{"formula": "P0.8Ga0.2O2.3/InP heterojunction", "xc": "ML-r²SCAN with hybrid band edges", "remark": "a learned potential made the glass; this method failed a lab check", "band offset CBM(P0.8Ga0.2O2.3) − CBM(InP) [eV]": 4.40}